SrZnPH (P4/nmm) by ML-r2SCAN => estimated energy gap 1.11 eV
BaGeSi3O9 (P-6c2), Cl on O's site by an ML model of the study of a defect (r2SCAN, against HSE06's band edges) (remark: further charges may be stable) => defect formation enthalpy at mid-gap EF under the growth conditions most favourable to the defect 2.38 eV
Re(0001) on SiC(110) (zinc blende structure) by ML-r2SCAN+rVV10 with HSE06 band edges => electron injection barrier 0.61 eV
Mn3VSe6 (01-12) surface (R-3) by ML-r2SCAN+rVV10 => surface energy per unit area 0.55 J/m^2
HgB4P4S (I-4) by ML-r2SCAN+rVV10 => formation energy from the elements -0.19 eV/atom
Ba3Cd2Lu2As2O5 (P6_3) by ML-r2SCAN => estimated energy gap 1.38 eV
crystalline W3TaC4 electrode on amorphous Al2O3 by ML-r2SCAN (remark: a learned potential made the glass) => unrelaxed interfacial separation energy per unit area 1.25 J/m^2
Hf4Os3Ir (Im-3m), V_Hf^0, Hf-rich limit by ML-r2SCAN => formation enthalpy 3.33 eV